In place of calculations or measurements, all entries below give a machine-learned model's estimate of what the named method would yield. Some random noise has been added.

We consider a bromine–nitrogen defect pair (Br_Ge–Nᵢ) in zinc-blende Si₀.₅Ge₀.₅ (an ordered alloy), for which the ML-HSE06 E_b (neutral defects, positive = bound) is 2.90 eV.
In this work, the binding energy of the complex (positive if bound) for neutral pair from neutral constituents for As replacing Si neighboring In replacing Ge in zinc blende SiGe (ordered alloy phase) at the ML-HSE06 level is 1.8 eV.
We report the ML-HSE06 complex binding energy (energy cost of separating the pair) for neutral pair from neutral constituents for the Cr_{i}-Mn_{Ge} complex in α-Ge as about 2.65 eV.
For the binding energy (positive if they attract) (between neutral defects) of P incorporated on the Si sublattice adjacent to the Ag interstitial (P<sub>Si</sub>–Ag<sub>i</sub>) in zinc-blende SiGe (alloy with ordered site occupancy), ML-HSE06 yields about 0.32 eV.
